Estimated by a model fitted to DFT

At the ML-predicted r²SCAN+rVV10 level, P63/mcm Zr5Al3C(10-10) on P4/nmm BiOI(001) (remark: this method failed a lab check: work of separation) shows a work of separation of 0.61 J/m².